tetragonal Rb$_{2}$CaPH (space group P4/mmm) by ML-DFT-HSE06 => predicted lowest direct energy gap with spin–orbit effects 2.1 eV